Estimates, from a fitted model

For each compound: ML-estimated bulk modulus K [GPa]; ML-estimated melting point [kelvins]; ML-estimated Young's modulus [GPa]; ML-estimated highest Γ-point phonon frequency [cm⁻¹]; ML-estimated enthalpy of formation [eV per atom]
DyMn4P12 is 136 1500 250 500 -0.52
NdCO3F is 105 1400 114 1500 -2.96
HgC2O2Cl3 is 9.1 370 11.9 1700 -0.67
Ge5Te4S is 37.0 840 49.6 210 -0.23
Cs0.249Rb0.581Fe1.72Se2 is 21.7 1100 29.6 310 -0.73
In3Mg is 41.1 600 29.2 160 -0.11
SmN2 is 147 1800 201 1200 -1.06
Ba0.34La0.66FeO2.833 is 146 1900 184 690 -2.73